{"formula": "KMgInAs2 (potassium magnesium indium arsenide)", "sg": "Cccm, #66", "xc": "ML-r²SCAN", "isotope-pure κph at T = 300 K, averaged over directions (BTE, r2SCAN) [W m-1 K-1]": 1.78}
{"formula": "ScHf3N5", "sg": "Cm", "case": "at 300 K", "xc": "ML-r²SCAN", "monoisotopic lattice thermal conductivity [W m-1 K-1]": 15.9}
{"formula": "In2Cu2O5", "sg": "Imma", "xc": "ML-r²SCAN", "isotope-pure κph at T = 300 K, averaged over directions (BTE, r2SCAN) [W m-1 K-1]": 11.0}
{"formula": "LaYGa2O6 (lanthanum yttrium gallium oxide)", "sg": "Fddd, #70", "case": "at 300 kelvin", "xc": "ML-r²SCAN", "monoisotopic lattice thermal conductivity [W m-1 K-1]": 4.2}
{"formula": "Sr2CaAs2 (strontium calcium arsenide)", "sg": "Ibam, #72", "xc": "ML-r2SCAN+rVV10", "isotope-pure κph at T = 300 K, averaged over directions (BTE, r2SCAN) [W m-1 K-1]": 1.53}
{"formula": "Gd3TcO7", "sg": "Fmmm", "xc": "ML-r2SCAN+rVV10", "isotope-pure κph at T = 300 K, averaged over directions (BTE, r2SCAN) [W m-1 K-1]": 3.4}
{"formula": "Ba3Bi2Cu2PtO10", "sg": "C2/m, #12", "case": "at 300 kelvin", "xc": "ML-r²SCAN", "monoisotopic lattice thermal conductivity [W m-1 K-1]": 2.22}
{"formula": "Ac2SiO4(CO3)", "sg": "P-1, #2", "case": "at 300 kelvin", "xc": "ML-r²SCAN", "monoisotopic lattice thermal conductivity [W m-1 K-1]": 1.80}
{"formula": "AgPt2S4 (silver platinum sulfide)", "sg": "P2/m, #10", "case": "temperature: 300", "xc": "ML-r²SCAN", "isotope-pure κph at T = 300 K, averaged over directions (BTE, r2SCAN) [W m-1 K-1]": 4.5}
{"formula": "NaLi2ErO3", "sg": "P21/c", "case": "at 300 K", "xc": "ML-r²SCAN", "monoisotopic lattice thermal conductivity [W m-1 K-1]": 3.6}
{"formula": "Li6LaSb3", "sg": "R-3m", "xc": "ML-r²SCAN", "isotope-pure κph at T = 300 K, averaged over directions (BTE, r2SCAN) [W m-1 K-1]": 2.02}
{"formula": "Ga6Se7 (gallium selenide)", "sg": "P3m1, #156", "case": "at 300 kelvin", "xc": "ML-r2SCAN+rVV10", "monoisotopic lattice thermal conductivity [W m-1 K-1]": 9.3}
{"formula": "Ti2VTe4 (titanium vanadium telluride)", "sg": "Cm, #8", "case": "at 300 kelvin", "xc": "ML-r²SCAN", "monoisotopic lattice thermal conductivity [W m-1 K-1]": 4.0}
{"formula": "KInSb3P", "sg": "P21/m, #11", "case": "at 300 kelvin", "xc": "ML-r²SCAN", "monoisotopic lattice thermal conductivity [W m-1 K-1]": 1.81}
{"formula": "CsTl2VAgBSe6", "sg": "I-42m, #121", "case": "at 300 kelvin", "xc": "ML-r2SCAN+rVV10", "monoisotopic lattice thermal conductivity [W m-1 K-1]": 0.288}
{"formula": "Sc2VSiTc2O12", "sg": "Cm, #8", "case": "at 300 kelvin", "xc": "ML-r2SCAN+U", "monoisotopic lattice thermal conductivity [W m-1 K-1]": 8.1}
{"formula": "Ca3(NbO4)2", "sg": "P21/c, #14", "xc": "ML-r²SCAN", "isotope-pure κph at T = 300 K, averaged over directions (BTE, r2SCAN) [W m-1 K-1]": 2.54}
{"formula": "Y4Al2O9", "sg": "P21/c", "case": "at 300 K", "xc": "ML-r²SCAN", "monoisotopic lattice thermal conductivity [W m-1 K-1]": 2.46}
{"formula": "Cd2Zn3S5", "sg": "C2", "case": "temperature: 300", "xc": "ML-r2SCAN+rVV10", "isotope-pure κph at T = 300 K, averaged over directions (BTE, r2SCAN) [W m-1 K-1]": 9.8}
{"formula": "Ag2InBSe4", "sg": "C2/m, #12", "case": "at 300 kelvin", "xc": "ML-r²SCAN", "monoisotopic lattice thermal conductivity [W m-1 K-1]": 0.54}
{"formula": "Ba3RaMn4S4O4", "sg": "I41/a, #88", "case": "at 300 kelvin", "xc": "ML-r²SCAN", "monoisotopic lattice thermal conductivity [W m-1 K-1]": 1.63}
{"formula": "C2H6NI2", "sg": "P-1", "xc": "ML-r²SCAN", "isotope-pure κph at T = 300 K, averaged over directions (BTE, r2SCAN) [W m-1 K-1]": 0.97}
{"formula": "Cs4HgGa12Sb6P4", "sg": "R-3, #148", "xc": "ML-r²SCAN", "isotope-pure κph at T = 300 K, averaged over directions (BTE, r2SCAN) [W m-1 K-1]": 1.42}
{"formula": "Mg3Rh6O11", "sg": "P-3m1", "xc": "ML-r²SCAN", "isotope-pure κph at T = 300 K, averaged over directions (BTE, r2SCAN) [W m-1 K-1]": 29.2}